ML estimates for possibly hypothetical materials

Task: estimate the ML-r²SCAN with HSE06 band edges result for the point defect Mg$_{Nb}$ in Mg$_{2}$NbO$_{2}$(SO$_{3}$)$_{2}$Cl (space group P2$_{1}$) (remark: further charges may be stable).
Answer: acceptor level (−1/0) above E$_{v}$ 1.93 eV

Task: estimate the ML-r²SCAN+rVV10 result for the AgVMoS$_{4}$(111) surface (space group Pmma).
Answer: ionization potential (IP) 5.10 eV

Task: estimate the ML-r²SCAN+rVV10 result for ZnSn$_{2}$As$_{3}$ (space group Cc).
Answer: estimated electronic band gap 0.00 eV

Task: estimate the ML-r2SCAN result for K6Sr2Y2Th3Ag6Se17 (space group C2/m).
Answer: estimated electronic band gap 1.72 eV

Q: What does ML-r2SCAN give for MgGaAlGe (space group Pm)?
A: The Drude plasma frequency is 6.66 eV.

Task: estimate the ML-HSE06 result for Ca$_{2}$BiNbO$_{6}$ (space group R3).
Answer: electronic part of the relative permittivity (ε$_{el}$) 4.44

Q: What does ML-r²SCAN+rVV10 with HSE06 band edges give for Ir(111) on Si3N4(10−10) (β-silicon nitride structure)?
A: The n-SBH is 3.98 eV.

Task: estimate the ML-r²SCAN+rVV10 with HSE06 band edges result for the point defect Li$_{Hg}$ in GdZn$_{3}$Hg$_{4}$As$_{9}$P$_{2}$ (space group P2$_{1}$) (in the growth that favours it most) (remark: further charges may be stable).
Answer: formation energy (E$_{F}$ = E$_{g}$/2) 0.20 eV

Q: What does ML-r²SCAN with HSE06 band edges give for the point defect Sc$_{Ca}$ in Ca$_{3}$GaN$_{3}$ (space group P6$_{3}$/m) (in the growth that favours it most) (remark: further charges may be stable)?
A: The formation energy (E$_{F}$ = E$_{g}$/2) is -0.11 eV.

Task: estimate the ML-r2SCAN result for Ga4Cu2AgAuS8 (space group P1) (at 300 K).
Answer: isotopically pure lattice thermal conductivity 0.70 W/m·K

Task: estimate the ML-r2SCAN result for NiPt4 (space group Pbam).
Answer: estimated electronic band gap 0.00 eV

Q: What does ML-r²SCAN+rVV10 give for the Ge$_{2}$MoN$_{4}$(10$\bar{1}$0) surface (space group P6$_{3}$/mmc)?
A: The E$_{surf}$ is 2.72 J/m^2.

Q: What does ML-r2SCAN give for BaGdNi$_{12}$ (space group Pmm2)?
A: The bulk resistivity at room temperature is 21.7 μΩ·cm.

Task: estimate the ML-r²SCAN+rVV10 result for the (010) surface of TaOF3 (space group P-1) (from the bulk band edges).
Answer: ionization potential (IP) 9.74 eV

Task: estimate the ML-r²SCAN with HSE06 band edges result for the point defect H$_{i}$ in Ra$_{2}$MgWO$_{6}$ (space group Fm$\bar{3}$m) (remark: further charges may be stable).
Answer: donor level (0/+1) above E$_{v}$ 3.63 eV

Task: estimate the ML-r²SCAN with HSE06 band edges result for PtAl2 on Ge(110) (remark: this method failed a lab check).
Answer: n-SBH 0.65 eV